Estimates, from a fitted model

Columns: ML-estimated highest Raman-active frequency [cm⁻¹]; ML-estimated modulus of rigidity [GPa]; ML-estimated formation enthalpy per atom [eV/atom]; ML-estimated bulk modulus K [GPa]
Eu2ZnO4: 580, 54, -2.94, 130
CInO2: 1700, 29, -1.28, 77
Sm2MnZnO6: 650, 69, -2.91, 170
LuInO3: 630, 68, -2.91, 170
CsRb0.8Tl0.2F3: 400, 8, -2.60, 22
K4EuCl7: 260, 9, -2.34, 19
Li0.8I0.2Cl (Fm-3m): 310, 10, -1.67, 22
Co1.71Al1.29O4: 730, 90, -2.32, 220
Ni2O: 470, 56, -0.62, 180
Cd4Nb2Te9: 240, 12, -0.43, 22
K2Al2Bi2O7 (P21/c): 830, 25, -2.26, 48
CdCS3 (R-3c): 1100, 15, -0.28, 41
Cs2FeSO4F3: 1200, 14, -2.26, 28
Rb2NaYCl6: 290, 11, -2.45, 20
TmP5: 500, 41, -0.62, 68
KAlH2GeS5: 1500, 12, -0.84, 21
KZnCl3: 320, 9, -1.82, 17
NiS1.9Se0.1: 460, 55, -0.42, 90
BaPd6S8: 380, 26, -0.66, 68
Cd0.9Cu0.1O: 470, 39, -1.24, 140
Sr3MoC3O11: 1600, 31, -2.42, 67
TiCrAs: 330, 80, -0.67, 140
Li17Si3NO13: 1000, 49, -2.41, 77
Zn3Si3Sb7As: 370, 30, -0.09, 58